# Output of a DFT surrogate for materials that may not exist (not calculations)

We ran ML-r²SCAN on amorphous Al2O3-HfO2-La2O3-TiO2 (molar ratio 61.3:20.2:6.7:11.8) (remark: a learned potential made the glass) and found that its dielectric constant κ (static) is 12.3.
We ran ML-r²SCAN on amorphous SiO2-Y2O3-Al2O3 (molar ratio 78:14:7.9) (remark: a learned potential made the glass) and found that its dielectric constant κ (static) is 7.11.
When amorphous Mg61Ti23Ta16 oxide is calculated with ML-r²SCAN (remark: a learned potential made the glass), the dielectric constant κ (static) is 16.4.
When amorphous Si74Zr21P5 oxide is calculated with ML-r²SCAN (remark: a learned potential made the glass), the dielectric constant κ (static) is 5.62.
We ran ML-r²SCAN on amorphous ZnO-In2O3-SiO2 (molar ratio 77.8:11.1:11.1) (remark: a learned potential made the glass) and found that its dielectric constant κ (static) is 12.4.
We ran ML-r²SCAN on amorphous ZrO2-TiO2-MgO (molar ratio 51:28:21) (remark: a learned potential made the glass) and found that its dielectric constant κ (static) is 22.6.
We ran ML-r²SCAN on amorphous B0.53Si0.47O0.89N0.57 (remark: a learned potential made the glass) and found that its dielectric constant κ (static) is 4.58.
We ran ML-r²SCAN on amorphous H50C32Li18 at 2.288 g/cm³ (remark: a learned potential made the glass) and found that its dielectric constant κ (static) is 7.6.
We ran ML-r²SCAN on amorphous Si0.73La0.27O0.51N0.9 (remark: a learned potential made the glass) and found that its dielectric constant κ (static) is 13.3.
When amorphous Sn20Si32Te36Se12 is calculated with ML-r²SCAN (remark: a learned potential made the glass), the dielectric constant κ (static) is 20.3.
We ran ML-r²SCAN on amorphous Sn48W30In22 oxide (remark: a learned potential made the glass) and found that its dielectric constant κ (static) is 14.0.
We ran ML-r²SCAN on amorphous SiO2-ZnO-Ga2O3-WO3 (molar ratio 38.6:31.8:13.6:15.9) (remark: a learned potential made the glass) and found that its dielectric constant κ (static) is 7.9.
When amorphous Al65Hf29Sc6 oxide is calculated with ML-r²SCAN (remark: a learned potential made the glass), the dielectric constant κ (static) is 12.3.
When amorphous SiO2-TiO2-HfO2 (25 mol% TiO2 and 14 mol% HfO2, balance SiO2) is calculated with ML-r²SCAN (remark: a learned potential made the glass), the dielectric constant κ (static) is 7.43.
We ran ML-r²SCAN on amorphous Te58Ge23Se13S6 (remark: a learned potential made the glass) and found that its dielectric constant κ (static) is 20.7.
We ran ML-r²SCAN on amorphous HfO2-ZrO2-SiO2 (14 mol% ZrO2 and 12 mol% SiO2, balance HfO2) (remark: a learned potential made the glass) and found that its dielectric constant κ (static) is 17.5.
When amorphous SiO2-La2O3-ZrO2 (molar ratio 61.1:19.8:19.2) is calculated with ML-r²SCAN (remark: a learned potential made the glass), the dielectric constant κ (static) is 12.9.
We ran ML-r²SCAN on amorphous Se55Ge30Sb15 (remark: a learned potential made the glass) and found that its dielectric constant κ (static) is 19.2.
When amorphous SnO2-Al2O3-SiO2 (molar ratio 61:22:17.1) is calculated with ML-r²SCAN (remark: a learned potential made the glass), the dielectric constant κ (static) is 11.1.
We ran ML-r²SCAN on amorphous Zn74W26 oxide (remark: a learned potential made the glass) and found that its dielectric constant κ (static) is 13.1.
When amorphous Hf0.86La0.1Al0.04O1.13N0.53 is calculated with ML-r²SCAN (remark: a learned potential made the glass), the dielectric constant κ (static) is 22.9.
We ran ML-r²SCAN on amorphous Pb41Nb30Zr22Bi7 oxide (remark: a learned potential made the glass) and found that its dielectric constant κ (static) is 23.3.
When amorphous Al0.93Si0.07O0.66N0.58 is calculated with ML-r²SCAN (remark: a learned potential made the glass), the dielectric constant κ (static) is 9.3.
We ran ML-r²SCAN on amorphous Ta2O5-ZnO (molar ratio 52.7:47.3) (remark: a learned potential made the glass) and found that its dielectric constant κ (static) is 17.9.
We ran ML-r²SCAN on amorphous Al57Hf31Ti12 oxide (remark: a learned potential made the glass) and found that its dielectric constant κ (static) is 13.8.
When amorphous WO3-ZnO-GeO2-In2O3 (molar ratio 31.3:31.3:25.7:11.7) is calculated with ML-r²SCAN (remark: a learned potential made the glass), the dielectric constant κ (static) is 11.7.
When amorphous SiO2-TiO2 (31 mol% TiO2, balance SiO2) is calculated with ML-r²SCAN (remark: a learned potential made the glass), the dielectric constant κ (static) is 6.24.
We ran ML-r²SCAN on amorphous Te40Sr31Ge29 (remark: a learned potential made the glass) and found that its dielectric constant κ (static) is 19.8.
We ran ML-r²SCAN on amorphous Se82Sn18 (remark: a learned potential made the glass) and found that its dielectric constant κ (static) is 10.8.
When amorphous S38Ge27Te24Sb11 is calculated with ML-r²SCAN (remark: a learned potential made the glass), the dielectric constant κ (static) is 16.2.
When amorphous BaO-Ga2O3-PbO (molar ratio 48.8:22:29.3) is calculated with ML-r²SCAN (remark: a learned potential made the glass), the dielectric constant κ (static) is 14.2.
When amorphous Ag25Ba21Te34Se20 is calculated with ML-r²SCAN (remark: a learned potential made the glass), the dielectric constant κ (static) is 21.1.